Every entry in this file is a machine-learned estimate of what the listed functional would return, not a calculated or measured result. Some random noise has been added.

Within ML-estimated HSE06, the binding energy (positive if they attract) (between neutral defects) for a vacancy of In next to Sb on P's site in zinc-blende InP (F-43m) comes to about 1.2 eV.
Next is Mo$_{\mathrm{i}}$-B$_{\mathrm{i}}$ in zinc-blende silicon carbide, where ML-estimated HSE06 puts the binding energy (neutral defects, energy released on pairing) at 2.01 eV.
What does ML-estimated HSE06 give for the binding energy (positive if they attract) (between neutral defects) of the Co_{i}-Ru_{i} associate in cubic diamond (carbon)? 3.80 eV.
If ML-estimated HSE06 is used for niobium in an interstitial position paired with silicon at the oxygen position in cubic scandium oxide (#206), the resulting pairing energy (energy released on pairing) for neutral defects is about 3.68 eV.
With exchange and correlation described by ML-estimated HSE06, the E_b (positive = bound) for neutral defects for a pair made of Se incorporated on the As sublattice and a Ga vacancy in zinc-blende GaAs (F-43m) is 1.91 eV.
Question: For vanadium on Mg's site next to Zr on Mg's site in MgO (Fm-3m), what is the complex binding energy for neutral pair from neutral constituents (positive means attraction) in ML-estimated HSE06? Answer: 2.7 eV.
The value we adopt for the ML-estimated HSE06 pairing energy (positive = bound) for neutral defects of a Si–O defect pair (Si_{B}–O_{i}) in zincblende BN is 3.7 eV.
For a system consisting of the Sb_Se substitutional defect adjacent to an extra Pt atom on the monolayer in ML WSe2, the ML-estimated HSE06 complex binding energy (sum of the two neutral formation energies minus that of the neutral pair) is 1.4 eV.
When C on Sc's site next to Mg on Sc's site in cubic Sc2O3 (Ia-3) is treated with ML-estimated HSE06, the E_bind (neutral pair from neutral constituents, positive means attraction) is 4.8 eV.
